# Estimates from a network trained on simulations for known or invented materials (not first-principles results)

1. LaGaxSc1−xO3 (x = 0.75)/NaNbxSb1−xO3 (x = 0.5), coherently strained to (001)-oriented NdGaO3: an ML model of a dielectric-dependent hybrid + spin-orbit coupling (remark: this method failed a lab check) VBO (LaGa0.75Sc0.25O3 relative to NaNb0.5Sb0.5O3) 0.4 eV
2. BaSnO3/Sr0.5Pb0.5Zr0.75Ti0.25O3, coherently strained to (001)-oriented PbZrO3: an ML model of a dielectric-dependent hybrid + spin-orbit coupling (remark: this method failed a lab check) VBO (BaSnO3 relative to Sr0.5Pb0.5Zr0.75Ti0.25O3) -1.3 eV
3. β-AlIn0.5Ga0.5O3/β-AlIn0.25Ga0.75O3 on β-Ga2O3(001): an ML model of a dielectric-dependent hybrid + spin-orbit coupling (remark: this method failed a lab check) VBO (β-AlIn0.5Ga0.5O3 relative to β-AlIn0.25Ga0.75O3) 0.2 eV
4. KxNa1−xTaO3 (x = 0.5)/SrHfxGe1−xO3 (x = 0.25), coherently strained to (001)-oriented Ba0.5Sr0.5TiO3: an ML model of a dielectric-dependent hybrid + spin-orbit coupling (remark: this method failed a lab check) VBO (K0.5Na0.5TaO3 relative to SrHf0.25Ge0.75O3) -0.3 eV
5. Ba0.5Ca0.5Hf0.25Sn0.75O3/KTaO3, coherently strained to (001)-oriented NdGaO3: an ML model of a dielectric-dependent hybrid + spin-orbit coupling (remark: this method failed a lab check) VBO (Ba0.5Ca0.5Hf0.25Sn0.75O3 relative to KTaO3) -0.3 eV
6. Ba0.5Pb0.5Ti0.5Ge0.5O3/NaTaO3, coherently strained to (001)-oriented PbSn0.5Ti0.5O3: an ML model of a dielectric-dependent hybrid + spin-orbit coupling (remark: this method failed a lab check) VBO (Ba0.5Pb0.5Ti0.5Ge0.5O3 relative to NaTaO3) 0.7 eV
7. Ba0.5Sr0.5HfO3/SrSn0.75Ge0.25O3 on PrScO3(001): an ML model of a dielectric-dependent hybrid + spin-orbit coupling (remark: this method failed a lab check) VBO (Ba0.5Sr0.5HfO3 relative to SrSn0.75Ge0.25O3) 0.0 eV
8. LaxBi1−xInO3 (x = 0.5)/BaSnxTi1−xO3 (x = 0.25), coherently strained to (001)-oriented SrTi0.75Ge0.25O3: an ML model of a dielectric-dependent hybrid + spin-orbit coupling (remark: this method failed a lab check) VBO (La0.5Bi0.5InO3 relative to BaSn0.25Ti0.75O3) 1.0 eV
9. NaNbO3/CaSnxTi1−xO3 (x = 0.25), coherently strained to (001)-oriented LaAlO3: an ML model of a dielectric-dependent hybrid + spin-orbit coupling (remark: this method failed a lab check) VBO (NaNbO3 relative to CaSn0.25Ti0.75O3) 0.0 eV
10. β-Al0.75In0.5Ga0.75O3/β-AlxIn1−xGaO3 (x = 0.75), coherently strained to (010)-oriented β-Ga2O3: an ML model of a dielectric-dependent hybrid + spin-orbit coupling (remark: this method failed a lab check) VBO (β-Al0.75In0.5Ga0.75O3 relative to β-Al0.75In0.25GaO3) 0.0 eV
11. KxAg1−xTaO3 (x = 0.5)/BaxSr1−xTiO3 (x = 0.5), coherently strained to (001)-oriented K0.5Ag0.5TaO3: an ML model of a dielectric-dependent hybrid + spin-orbit coupling (remark: this method failed a lab check) VBO (K0.5Ag0.5TaO3 relative to Ba0.5Sr0.5TiO3) -0.1 eV
12. LaScO3/BaZrxSn1−xO3 (x = 0.5), coherently strained to (001)-oriented Ba0.5Pb0.5TiO3: an ML model of a dielectric-dependent hybrid + spin-orbit coupling (remark: this method failed a lab check) VBO (LaScO3 relative to BaZr0.5Sn0.5O3) 0.6 eV